Properties predicted by machine learning for known or invented materials (not simulated directly):

Calculations on RhIr₂ intermetallic (Immm, #71) with ML-DFT-r2SCAN yield an enthalpy of formation of 0.0 eV per atom.
With ML-r²SCAN+rVV10, we obtain for gallium chromium telluride (GaCrTe₃) (R3̄, #148) a rigidity modulus of 17 GPa.
With ML-DFT-r2SCAN, we obtain for potassium calcium neptunium oxide (K₃CaNp₂O₉) (P3̄m1, #164) a bulk modulus B of 95 GPa.
With ML-DFT-r2SCAN, we obtain for Zr₆PdBi₂ intermetallic (P1, #1) an estimated E_gap of 0.0 eV.
With ML-r²SCAN+rVV10, we obtain for CsAsSeS₅ (Cc, #9) (at T = 300 K) an isotopically pure κph of 0.4 W/mK.
Calculations on LaHI₂ (R3m, #160) with ML-DFT-HSE06 yield an estimated E_gap of 4.0 eV.
With ML-DFT-r2SCAN, we obtain for scandium thallium carbide (Sc₂TlC) (P6₃/mmc, #194) a Drude plasma frequency of 3.9 eV.
With ML-DFT-r2SCAN, we obtain for MgAs2Te4 (Imm2) a static relative permittivity of 93.
With ML-DD-r²SCANH, we obtain for LiRb₂BN₂ (I4/mmm, #139) an estimated E_gap of 4.5 eV.
With ML-DFT-r2SCAN, we obtain for CaHf₃TaRh₃Au₄ (R3̄m, #166) an electron-phonon resistivity at 300 K of 43 μΩ·cm.
Calculations on the (101̄3) surface plane of UH₁₇C₁₀N₂O₉ (P3m1, #156) (from the bulk band edges) with ML-DFT-HSE06 yield a VBM depth below vacuum of 6.1 eV.
With ML-DFT-r2SCAN, we obtain for the neutral Sc vacancy (V_Sc) in Sc₄GaSiC₂ (P6̄m2, #187) (in the scandium-rich limit) a ΔEf of 4.4 eV.
With ML-DFT-r2SCAN, we obtain for amorphous SiO2/HfO2 with an oxide layer of 50% Ba and 50% Nd (remark: a learned potential made the glass; this method failed a lab check; the HfO2 is largely crystalline) a ΔVth of -1.04 V.
Calculations on Sr₇MgRh₈Po₈O₄₈ (P1, #1) with ML-DFT-HSE06 yield an estimated E_gap of 1.3 eV.
With ML-r²SCAN+rVV10, we obtain for glassy Zn₀.₇W₀.₁₆Ga₀.₁₄O₁.₃₉ (remark: a learned potential made the glass) a material density of 5.9 g/cm3.
With ML-r²SCAN+rVV10, we obtain for α-Zn₂SiO₄(213̄1)/trigonal PtSe₂(0001) (remark: this method failed a lab check) a work of separation W_sep of 0.5 J m-2.